ML-DFT-r2SCAN gives Ge–Si–Sb–Se glass (10 at.% Ge, 19 at.% Si, 24 at.% Sb and 47 at.% Se) (remark: a learned potential made the glass) a static k value of 13.9.

ML-HSEsol predicts that Ba₃SSi₄ (Pnma) has a predicted bandgap of 1.47 eV.

ML-r2SCAN+rVV10 gives F₁₂PdSb₂ (P1̄) (remark: without LO-TO splitting) a highest optical phonon frequency at Γ of 696 1/cm.

an ML model of a dielectric-dependent hybrid + SOC gives β-Al0.75In0.5Ga0.75O3/β-In0.25Ga1.75O3 on β-Ga2O3(010) (remark: this method failed a lab check) a ΔEc (second layer relative to the first layer) of -0.19 eV.

ML-DFT-r2SCAN gives Ca₂Cr₁₀K₁₀O₄₀Sr₃ (R3̄m) a hole effective mass of 11.1 m₀.

an ML model of a dielectric-dependent hybrid + SOC predicts that PbTiO3/Ba0.5Sr0.5TiO3 on La0.5Bi0.5Ga0.75Sc0.25O3(001) (remark: this method failed a lab check) has a ΔEc (second layer relative to the first layer) of 0.02 eV.

an ML model of a learned potential predicts that Si-Y-O-N glass (cation ratio Si:Y = 79:21, N/(N+O) = 0.13) has a density of 2.96 g/cc.

ML-DFT-r2SCAN gives CaK₂O₈Si₂Ti (P6₃22) (temperature: 300 K) a κL (isotopically pure) of 2.47 W/(m·K).

ML-r2SCAN+rVV10 predicts that KPb2(SiO3)2F (P63/mmc) has a hole effective mass of 2.29 m₀.

ML-r2SCAN+rVV10 predicts that orthorhombic Zr₂Se (010) on cubic BaSnO₃ (110) (remark: this method failed a lab check) has a work of separation (WoS) of 3.41 J/m².

ML-DFT-r2SCAN predicts that Ac₂F₂STe (P3̄m1) has a predicted bandgap of 1.92 eV.

ML-DFT-r2SCAN gives ZrH/AlGaAs₂ (001) an interfacial energy σ of -0.30 J/m².

ML-DFT-r2SCAN gives Mn₄Si (Pm3̄m) a predicted bandgap of 0.00 eV.

ML-r2SCAN with HSE06's shift predicts that Sn–Zn–S glass (9 at.% Sn, 3 at.% Zn and 88 at.% S) (remark: a learned potential made the glass; this method failed a lab check) has a predicted Tauc bandgap Eg of 1.84 eV.

ML-DFT-r2SCAN gives largely disordered LuPt on amorphous Al2O3 (remark: a learned potential made the glass) an unrelaxed work of adhesion of 3.54 J/m².

ML-DFT-r2SCAN gives a pair of Cd_Zr and Zr_Cd antisite defects in CdLa₂S₆Zr (P2₁/c) (charge: 0) a formation energy of a pair of neighbouring anti-site defects of 0.63 eV.

ML-DFT-r2SCAN predicts that a neutral O vacancy in Zr3HfO8 (P2) (O-rich) has an E_form of 6.60 eV.

ML-HSE06 + SOC predicts that In0.0625Al0.375Ga0.5625As/In0.4375Ga0.5625P on GaAs(001) (remark: this method failed a lab check) has a ΔEc (second layer relative to the first layer) of -0.07 eV.

an ML model of a dielectric-dependent hybrid + SOC gives the KTa₀.₂₅Nb₀.₇₅O₃–SrZr₀.₇₅Hf₀.₂₅O₃ heterointerface (substrate: PbSn₀.₅Ti₀.₅O₃(001)) (remark: this method failed a lab check) a ΔEc (second layer relative to the first layer) of 2.56 eV.

ML-r2SCAN+rVV10 with HSE06 band edges gives WSSe monolayer (Se side down) supported on NiSi₂ (111) (remark: this method failed a lab check) an electron Schottky barrier of 1.13 eV.

ML-DFT-r2SCAN gives the (112̄) facet of MgS₂Zn (Cm) an ionization potential (IP) of 6.52 eV.

ML-r2SCAN+rVV10 predicts that As₃TeY₄ (Pmmm) has a ΔHf of -1.80 eV/atom.

ML-r2SCAN+rVV10 with HSE06 band edges gives P63/mmc Pt2B(10-10) on F-43m ZnS(110) (remark: this method failed a lab check) an electron Schottky barrier of 1.61 eV.

ML-r2SCAN+rVV10 with HSE06 band edges predicts that P6322 Ni3N(0001) on F-43m ErAuSn(100) (remark: this method failed a lab check; 4f levels left out) has an electron Schottky barrier of 0.19 eV.